Estimates for ideal, clean interfaces

At the ML-predicted r2SCAN+rVV10 level, a body-centered cubic K(100)/normal spinel MgIn2S4(100) junction (remark: this method failed a lab check: work of separation) shows a work of separation of 1.7 J/m².
According to ML-predicted r2SCAN+rVV10, Pm-3m TiRe(110) on R-3m PdCoO2(0001) has a work of separation of 6.23 J/m².
According to ML-predicted r2SCAN+rVV10, a hexagonal Pr(0001)/orthorhombic WP2(021) junction has a work of separation of 3.27 J/m².
According to ML-predicted r2SCAN+rVV10, a film of K(110) on K-terminated KMgF3(001) (remark: this method failed a lab check: a work of adhesion's change between two substrates) has a work of separation of 0.18 J/m².
At the ML-predicted r2SCAN+rVV10 level, a pyrite-type PdSb2(110)/cubic perovskite RbCaF3(110) junction (remark: this method failed a lab check: work of separation) shows a work of separation of 0.57 J/m².
According to ML-predicted r2SCAN+rVV10, Cmcm TaB(010) on F-43m BeS(110) (remark: this method failed a lab check: work of separation) has a work of separation of 2.03 J/m².
At the ML-predicted r2SCAN+rVV10 level, a tetragonal Hf5Te4(110)/cubic CoSi2(111) junction shows a work of separation of 1.47 J/m².
At the ML-predicted r2SCAN+rVV10 level, a cubic HfW2(100)/pyrite-type PdAs2(100) junction shows a work of separation of 3.8 J/m².